Machine-learning estimates, not calculations

## monoclinic HfO2, rhenium at a hafnium site next to interstitial carbon
ML-estimated HSE06 results
pair binding energy at total charge -4: 0.45 eV

## 4H-SiC, complex of C at a Si site and an extra, interstitial Cr atom
ML-predicted HSE06 results
energy lowering upon pairing, C_Si(0) + Cr_i(0) → C_Si–Cr_i(0): 1.71 eV

## α-Al2O3 [R-3c], extra H atom between lattice sites adjacent to the Se_O substitutional defect
ML-estimated HSE06 results
binding energy for Se_O(0) + H_i(-1) → Se_O–H_i(-1): 0.22 eV